Estimated by a model fitted to DFT

{"compound": "3C-SiC", "system": "C-vacancy-assisted migration of C-site S, singly positive", "method": "estimated r2SCAN", "migration barrier [eV]": 4.53}
{"compound": "baddeleyite-type HfO2", "system": "As on the Hf site paired with a Hf-site vacancy (As_Hf–V_Hf)", "method": "estimated HSE06", "remark": "shallow levels aren't counted", "E(3−/5−) - E_VBM [eV]": 4.21}